Output of a DFT surrogate for real and hypothetical materials

- Ca3BiSe6 in R-3, no. 148: ML-r²SCAN vibrational free energy F_vib at T = 50 K 22.6 meV per atom
- Ba3LaInS6 in P3, no. 143: ML-r2SCAN+rVV10 vibrational free energy F_vib at T = 50 K 28.0 meV per atom
- Na3Ga3SiSn2 in P1: ML-r²SCAN vibrational free energy F_vib at T = 50 K 25.2 meV per atom
- Cu2CdTiTe4 in I-42m, no. 121: ML-r2SCAN+rVV10 vibrational free energy F_vib at T = 50 K 22.5 meV per atom
- Mg2Lu2SeS4 in P-3m1, no. 164: ML-r2SCAN+rVV10 vibrational free energy F_vib at T = 50 K 36.0 meV per atom
- PtPd2 in Fm-3m, no. 225: ML-r²SCAN vibrational free energy F_vib at T = 50 K 23.6 meV per atom
- LiMg2TiSe4 in I-42m, no. 121: ML-r²SCAN vibrational free energy F_vib at T = 50 K 34.1 meV per atom
- CdSnSbP in I212121: ML-r2SCAN+rVV10 vibrational free energy F_vib at T = 50 K 26.9 meV per atom
- Y5CO4 in R-3m: ML-r²SCAN vibrational free energy F_vib at T = 50 K 51.6 meV per atom
- Ba2TiIrO6 in C2/m, no. 12: ML-r²SCAN vibrational free energy F_vib at T = 50 K 55.9 meV per atom
- Pb2CaO2Br2 in C2/m, no. 12: ML-r2SCAN+rVV10 vibrational free energy F_vib at T = 50 K 32.5 meV per atom
- Al(ZrO3)F in P21/c: ML-r2SCAN+U vibrational free energy F_vib at T = 50 K 75.9 meV per atom